Surrogate-model predictions

Pm-3m TiRu(111) on P6322 BaAl2O4(0001) by estimated r2SCAN+rVV10 (remark: this method failed a lab check: work of separation) → interfacial work of separation 2.23 J/m²
InS(100) (Pnnm) covered by VNi3(101) (I4/mmm) by estimated r2SCAN+rVV10 (remark: this method failed a lab check: work of separation) → interfacial work of separation 2.86 J/m²